ML estimates for materials that may not exist (not simulated directly).

compound	symmetry	case	functional	average electron effective mass [mₑ]
Sr$_2$Mg$_5$Ni$_2$MoF$_{22}$	Cmm2, no. 35	-	ML-r2SCAN+U	31
LaAg(SO$_4$)$_2$	P$\bar{1}$, no. 2	-	ML-DFT (r2SCAN)	4.8
La$_2$GaBTe$_6$	R3, no. 146	-	ML-DFT (r2SCAN)	0.63
K$_{11}$H$_{11}$NO$_5$	Pc, no. 7	-	ML-r2SCAN+rVV10	1.10
ZnAl$_3$O$_5$	P2$_1$/c, no. 14	-	ML-DFT (r2SCAN)	1.00
Np$_3$Sc$_3$Tl$_6$Sb$_4$Te$_{13}$Se$_5$	P1, no. 1	-	ML-r2SCAN+rVV10	1.09
TiNI (titanium nitride iodide)	P2$_1$, no. 4	-	ML-r2SCAN+rVV10	0.80
Ca6Hf3Cu10Si3As4O38	Fm-3m	-	ML-r2SCAN, without spin-orbit coupling, over all directions	2.16
LiMg$_6$Ga$_6$TaO$_{18}$	R$\bar{3}$, no. 148	carriers: electrons	ML-HSE06 with spin-orbit coupling where it matters	0.41
Tl6W4Br9Cl9	P3	-	ML-r2SCAN+U+rVV10	2.9
Mg2AsBr	I-42d	-	ML-r2SCAN, without spin-orbit coupling	0.243
FrCs2Np3Cu3Se9	P212121	-	ML-r2SCAN+rVV10	8.4
Cd$_2$P$_2$Se$_6$ (cadmium phosphorus triselenide)	C2/m, no. 12	-	ML-r2SCAN+rVV10, without spin-orbit coupling, over all directions	0.218
CsMn(SeO$_4$)$_2$	C2/m, no. 12	-	ML-DFT (r2SCAN)	8.1
Li$_2$GdSiN$_3$	C2/m, no. 12	-	ML-DFT (r2SCAN)	1.79
Ca3In2WO9	P-3m1	-	ML-HSE06 with spin-orbit coupling where it matters, over all directions	1.71
Cu$_2$InBSe$_4$	Cmcm, no. 63	-	ML-DFT (r2SCAN)	0.149
LiAc$_2$TcO$_6$	P2$_1$/c, no. 14	-	ML-DFT (r2SCAN)	5.6
BaSb$_2$CoO$_5$	Immm, no. 71	-	ML-r2SCAN+U	0.66
FrCsCa$_2$Mn$_2$Cl$_{10}$	C2/c, no. 15	-	ML-r2SCAN+U+rVV10	1.69
ScBe2AlSe3S2	P63/mmc	-	ML-r2SCAN+rVV10	0.67
Na$_8$PuHf$_4$TeO$_{16}$	P$\bar{4}$m2, no. 115	-	ML-DFT (r2SCAN)	14.0
LiYTe2	P-3m1	-	ML-r2SCAN+rVV10, without spin-orbit coupling, over all directions	0.45
SrCr$_2$F$_6$	C2/m, no. 12	-	ML-DFT (r2SCAN)	4.1
Cs$_2$CdMnCl$_6$	Fm$\bar{3}$m, no. 225	-	ML-r2SCAN+U+rVV10	0.35
FrRbBr$_2$	R$\bar{3}$m, no. 166	-	ML-r2SCAN+rVV10	0.36
CaMnAu2O6	C2/c	-	ML-r2SCAN+U	3.4
Si(SO$_4$)$_2$	P2$_1$/c, no. 14	carriers: electrons	ML-HSE06 with spin-orbit coupling where it matters, over all directions	0.60
Na$_6$Mg$_7$Cd$_7$CoSe$_{18}$	Pmn2$_1$, no. 31	-	ML-DFT (r2SCAN)	0.61
CsRbNa2GdIn3I8	R-3	-	ML-r2SCAN+rVV10	6.8
CaCdCl$_4$	P2/m, no. 10	-	ML-r2SCAN+rVV10	0.52
C$_{12}$H$_{16}$Br$_2$N$_4$NiO$_4$	P2$_1$/c, no. 14	-	ML-r2SCAN+rVV10	12.1